These calculated values have been blurred a little, so none is exact.

We report the approximate HSE06 complex binding energy (Bi_Si× + Te_Si× ⇌ (Bi_Si–Te_Si)×, positive = bound) for a Bi_Si-Te_Si pair in diamond cubic Si (Fd-3m) as 1.41 eV.
Applied to a crystalline TaVN2 electrode on a-HfSiO4 (remark: a learned potential made the glass), approximate r2SCAN gives the unrelaxed work of separation as 1.5 J m⁻².
We consider a C_O-C_O pair in bixbyite In2O3 (Ia-3) (remark: a level of C_O–C_O may be missing), for which the approximate HSE06 complex binding energy (neutral defects, positive = bound) is about 5.7 eV.
Modelling As on Si's site next to B on Si's site in α-quartz SiO2 (P3221) with approximate HSE06, one finds that the complex binding energy (Fermi level in the middle of the gap, positive = bound) is about 1.5 eV.
